# Surrogate-model predictions for possibly hypothetical materials

Q: What does ML-r²SCAN+rVV10 give for amorphous Bi63C19W18 at 2.406 g/cm³ (remark: a learned potential made the glass)?
A: The energy of formation from the elements is 0.26 eV per atom.

Q: What does ML-r²SCAN+rVV10 give for amorphous N77Ta23 oxide (remark: a learned potential made the glass)?
A: The energy of formation from the elements is -1.62 eV per atom.

Task: estimate the ML-r²SCAN+rVV10 result for Zr0.41Li0.41Hf0.18O1.385 glass (remark: a learned potential made the glass).
Answer: energy of formation from the elements -3.33 eV per atom

Task: estimate the ML-r²SCAN+rVV10 result for Ta0.51Zr0.37La0.12O2.195 glass (remark: a learned potential made the glass).
Answer: energy of formation from the elements -3.37 eV per atom

Q: What does ML-r2SCAN give for Fe0.65W0.17Al0.11B0.07 glass (remark: a learned potential made the glass)?
A: The energy of formation from the elements is 0.15 eV per atom.

Task: estimate the ML-r²SCAN+rVV10 result for amorphous Si45Ca30Y25 oxynitride with 47% N (remark: a learned potential made the glass).
Answer: energy of formation from the elements -2.43 eV per atom

Q: What does ML-r²SCAN+rVV10 give for Al0.38Si0.25Mg0.21K0.16O1.36 glass (remark: a learned potential made the glass)?
A: The energy of formation from the elements is -3.01 eV per atom.

Q: What does ML-r²SCAN+rVV10 give for Y0.85Ge0.15O1.575 glass (remark: a learned potential made the glass)?
A: The energy of formation from the elements is -3.52 eV per atom.